These calculated values have been blurred a little, so none is exact

Compound & Symmetry & Case & Functional & Pair binding energy (Mg_B(-1) + v_N(+1) → Mg_B–v_N(0)) [eV] \\
\hline
h-BN & P63/mmc & Mg_B-V_N complex & approximate HSE06 & 4.78 \\